Machine-learning estimates, not calculations

## beta-Si3N4 [P63/m], substitutional Y impurity at the Si site next to the H interstitial
ML-estimated HSE06 hybrid DFT results
E_bind ((Y_Si–H_i)^{×} from Y_Si′ + H_i^{•}, positive = bound): 1.46 eV

## quartz (SiO2) [P3221], N interstitial next to the vanadium interstitial
ML-estimated HSE06 hybrid DFT results
remark: shallow levels aren't counted
(2+/+) thermodynamic transition level above the valence band edge: 1.21 eV

## periclase (MgO), Mg vacancy next to the Mn interstitial
ML-predicted HSE06 hybrid DFT results
remark: shallow levels aren't counted
(2+/+) thermodynamic transition level above the valence band edge: 0.87 eV

## cubic ZnS, substitutional Cu impurity at the Zn site next to a substitutional Sr impurity at the Zn site
ML-HSE06 hybrid DFT results
E_bind ((Cu_Zn–Sr_Zn)′ from Cu_Zn′ + Sr_Zn^{×}, positive = bound): 0.14 eV

## rhombohedral LaAlO3, substitutional Ag impurity at the Al site next to a substitutional Be impurity at the Al site
estimated HSE06 hybrid DFT results
remark: shallow levels aren't counted
(-/2-) thermodynamic transition level above the valence band edge: 1.31 eV

## NiSi [Pnma], Ga migration by the vacancy mechanism, orthorhombic, on Si's site, paired with a vacancy of Si
estimated r2SCAN meta-GGA results
migration barrier: 1.69 eV

## 4H-SiC [P63mc], Ni interstitial next to the Ni interstitial
ML-predicted HSE06 hybrid DFT results
remark: shallow levels aren't counted
(+/0) thermodynamic transition level above the valence band edge: 1.05 eV

## diamond (C), substitutional Sr next to the F interstitial
estimated HSE06 hybrid DFT results
remark: shallow levels aren't counted
(-/2-) thermodynamic transition level above the valence band edge: 4.06 eV

## hexagonal GaN, substitutional Si impurity at the Ga site next to a Ga vacancy
surrogate HSE06 hybrid DFT results
E_bind ((Si_Ga–V_Ga)′′ from Si_Ga^{•} + V_Ga′′′, positive = bound): 1.57 eV

## CuAu-I ordered In0.5Ga0.5As, substitutional Be impurity at the Ga site next to the N interstitial, alloy in an ordered configuration
ML-estimated HSE06 hybrid DFT results
E_bind ((Be_Ga–N_i)^{×} from Be_Ga′ + N_i^{•}, positive = bound): 0.93 eV

## InGaZnO4 [P2/m], substitutional Al impurity at the Ga site next to a substitutional Nb impurity at the Ga site, alloy in an ordered configuration
ML-predicted HSE06 hybrid DFT results
E_bind ((Al_Ga–Nb_Ga)^{••} from Al_Ga^{×} + Nb_Ga^{••}, positive = bound): 0.08 eV

## wurtzite AlN [P63mc], substitutional Mn impurity at the Al site next to a substitutional Sn impurity at the Al site
surrogate HSE06 hybrid DFT results
remark: shallow levels aren't counted
(3+/2+) thermodynamic transition level above the valence band edge: 0.08 eV

## orthorhombic Si2N2O, W_i diffusion, q=+3
ML-predicted HSE06 hybrid DFT results
migration barrier: 1.19 eV

## m-ZrO2, substitutional C impurity at the O site next to the vanadium interstitial
ML-HSE06 hybrid DFT results
E_bind ((C_O–vanadium_i)′ from C_O′′ + vanadium_i^{•}, positive = bound): 1.49 eV

## beta-Ga2O3 [C2/m], Be on Ga's site next to Sc on Ga's site
surrogate HSE06 hybrid DFT results
E_bind (neutral pair from neutral constituents, positive = bound): 0.09 eV

## rutile GeO2 [P42/mnm], Sb on Ge's site next to Zn on Ge's site
surrogate HSE06 hybrid DFT results
E_bind ((Sb_Ge–Zn_Ge)^{•} from Sb_Ge^{•} + Zn_Ge^{×}, positive = bound): 0.25 eV

## cubic Y2O3, substitutional Ag impurity at the Y site next to a substitutional C impurity at the O site
estimated HSE06 hybrid DFT results
E_bind ((Ag_Y–C_O)′′ from Ag_Y′′ + C_O^{×}, positive = bound): 1.04 eV

## diamond-cubic Ge [Fd-3m], Zr on Ge's site next to a vacancy of Ge
ML-predicted HSE06 hybrid DFT results
E_bind (Fermi energy at the conduction band edge, positive = bound): 1.18 eV

## zinc blende CdTe, Li interstitial next to the Li interstitial
surrogate HSE06 hybrid DFT results
E_bind (neutral pair from neutral constituents, positive = bound): -0.29 eV

## zinc blende Si0.5Ge0.5 [F-43m], substitutional Sn impurity at the Ge site next to the N interstitial, alloy in an ordered configuration
ML-HSE06 hybrid DFT results
E_bind (Fermi energy at the valence band edge, positive = bound): 0.19 eV

## rutile SnO2 [P42/mnm], substitutional Be impurity at the Sn site next to the Fe interstitial
ML-HSE06 hybrid DFT results
remark: shallow levels aren't counted
(+/0) thermodynamic transition level above the valence band edge: 1.63 eV

## Si [Fd-3m], Cr migration by the interstitial mechanism, diamond-cubic, charge 0
surrogate r2SCAN meta-GGA results
migration barrier: 0.95 eV

## zinc-blende GaP [F-43m], F on P's site next to Nb on Ga's site
ML-estimated HSE06 hybrid DFT results
E_bind (neutral pair from neutral constituents, positive = bound): 1.05 eV

## CaF2 [Fm-3m], Mn on Ca's site next to interstitial F
estimated HSE06 hybrid DFT results
E_bind ((Mn_Ca–F_i)′ from Mn_Ca^{×} + F_i′, positive = bound): 0.24 eV

## HfO2 [Pca21], substitutional Si impurity at the O site next to a substitutional Zr impurity at the Hf site
ML-estimated HSE06 hybrid DFT results
E_bind ((Si_O–Zr_Hf)′′ from Si_O′′ + Zr_Hf^{×}, positive = bound): 0.17 eV

## zinc blende GaAs [F-43m], substitutional Ta impurity at the Ga site next to the Li interstitial
surrogate HSE06 hybrid DFT results
E_bind (neutral pair from neutral constituents, positive = bound): 0.19 eV

## zinc blende ZnSe, migration of the Fe_Zn–V_Zn pair, q=-1
ML-estimated HSE06 hybrid DFT results
migration barrier: 1.4 eV

## rutile TiO2 [P42/mnm], substitutional Ge impurity at the Ti site next to a substitutional N impurity at the O site
ML-estimated HSE06 hybrid DFT results
E_bind ((Ge_Ti–N_O)^{•••••} from Ge_Ti^{×} + N_O^{•••••}, positive = bound): 0.36 eV

## bixbyite In2O3 [Ia-3], substitutional Nb impurity at the In site next to a substitutional W impurity at the In site
ML-predicted HSE06 hybrid DFT results
E_bind (Fermi energy at the conduction band edge, positive = bound): -0.79 eV

## HfSiO4 [I41/amd], substitutional Al impurity at the Hf site next to a substitutional Ge impurity at the Si site
ML-predicted HSE06 hybrid DFT results
remark: shallow levels aren't counted
(+/0) thermodynamic transition level above the valence band edge: 0.36 eV

## h-BN [P63/mmc], In on B's site next to Mg on B's site
estimated HSE06 hybrid DFT results
remark: shallow levels aren't counted
(0/-) thermodynamic transition level above the valence band edge: 2.46 eV

## ordered Hf0.5Zr0.5O2 [Pc], substitutional Al impurity at the Hf site next to the Cu interstitial, alloy in an ordered configuration
estimated HSE06 hybrid DFT results
remark: shallow levels aren't counted
(+/0) thermodynamic transition level above the valence band edge: 2.76 eV